| formula | symmetry | system | method | result |
|---|---|---|---|---|
| HoMg (100) (Pm-3m) covered by PrHg (110) (Pm-3m) | - | - | ML-r²SCAN+rVV10 | shortest interatomic distance across the interface 3.04 angstrom |
| Dy<sub>6</sub>ZnAs<sub>3</sub>Se<sub>8</sub>S<sub>3</sub> | C2/m | - | ML-r²SCAN | absorptive part of the interband relative permittivity at 5 eV 9.2 |
| Ba<sub>2</sub>Ca<sub>3</sub>ScCu<sub>3</sub>P<sub>6</sub> | P-42c | - | ML-r²SCAN | E<sub>coh</sub> (SOC) 4.18 eV/atom |
| Ca<sub>3</sub>Y<sub>4</sub>Ga<sub>2</sub>Te<sub>12</sub> | Fdd2 | - | ML-r²SCAN+rVV10 | maximum phonon gap width Δω<sub>max</sub> 9 cm⁻¹ |
| LiAcP<sub>4</sub>O<sub>12</sub> | C2/c | temp. 300 K | ML-r²SCAN | phonon thermal diffusivity 1.28 mm²/s |
| sodium hexachlorozirconate | R-3 | - | ML-r²SCAN+rVV10 | cohesive energy of the solid 3.96 eV/atom |
| InGa<sub>6</sub>GeAs<sub>3</sub> | P-6m2 | - | ML-r²SCAN | reflectance at the dip 53.7 % |
| Ni3RhIr | P-1 | - | ML-r²SCAN | N(E<sub>F</sub>) 1.08 per eV per atom |
| MnMoWS<sub>4</sub> | C2/m | - | ML-r²SCAN | net spin moment 0.000 Bohr magnetons per atom |
| Ba<sub>7</sub>AgNb<sub>2</sub>O<sub>2</sub> | I4/mmm | - | ML-r²SCAN+rVV10 | transverse sound velocity 1.68 km s⁻¹ |
| Bi<sub>2</sub>Cu<sub>2</sub>ScO<sub>4</sub>Se<sub>2</sub> | I4/mmm | - | ML-r²SCAN+rVV10 | elastic anisotropy (universal index) 0.96 |
| Ra2InO3Br | P4/nmm | at 300 K | ML-r²SCAN | upper cut-off frequency enclosing 90% of the integrated spectral thermal conductivity κ(ω) 227 cm⁻¹ |